Surrogate-model predictions

- P63/mmc PtSb(10-10) deposited on Fm-3m Na2S(111): ML-r²SCAN+rVV10 (remark: this method failed a lab check: work of separation) ideal work of separation (W_sep) 0.43 J/m²
- R-3m PdCoO2(0001) deposited on C2/c Ta2O5(100): ML-r²SCAN+rVV10 (remark: this method failed a lab check: work of separation) ideal work of separation (W_sep) 2.23 J/m²
- Pm-3m RuAl(100) deposited on I4/mmm Pt2Si(100): ML-r²SCAN+rVV10 ideal work of separation (W_sep) 4.16 J/m²
- Pm-3m TmAu(110) on Fm-3m ThO2(110): ML-r²SCAN+rVV10 (remark: this method failed a lab check: work of separation) ideal work of separation (W_sep) 1.58 J/m²
- Cmc21 WP2(111) deposited on Pm-3m BaNbO3(110): ML-r²SCAN+rVV10 ideal work of separation (W_sep) 1.37 J/m²
- P6/mmm AlB2(0001) deposited on Fd-3m C(110): ML-r²SCAN+rVV10 (remark: this method failed a lab check: work of separation) ideal work of separation (W_sep) 4.45 J/m²
- I41md TaAs(001) deposited on I4/mmm Ba2ZrS4(001): ML-r²SCAN+rVV10 (remark: this method failed a lab check: work of separation) ideal work of separation (W_sep) 0.3 J/m²
- R-3 Pd20Te7(11-20) deposited on P-3m1 MgBr2(0001): ML-r²SCAN+rVV10 (remark: this method failed a lab check: work of separation) ideal work of separation (W_sep) 0.31 J/m²
- C2/c SrAl4O7(001) deposited on Pnma YF3(010): ML-r²SCAN+rVV10 ideal work of separation (W_sep) 1.68 J/m²
- P6/mmm AlB2(10-12) deposited on Pm-3m ScAl3(110): ML-r²SCAN+rVV10 ideal work of separation (W_sep) 2.51 J/m²
- P-421m BaS3(101) deposited on I4/mmm Bi2O2Te(101): ML-r²SCAN+rVV10 ideal work of separation (W_sep) 0.51 J/m²
- I4/mcm Ta5Ge3(110) on Fm-3m CoSi2(111): ML-r²SCAN+rVV10 ideal work of separation (W_sep) 3.59 J/m²